A fitted model's guesses for real and hypothetical materials (not calculations):

[ML-r2SCAN+rVV10] Sr3AsP (space group Cmmm): mean electron mass = 0.3 m_e
[ML-r²SCAN] SiGe(001) contacted by CoSi: interface energy = 1.7 J/m²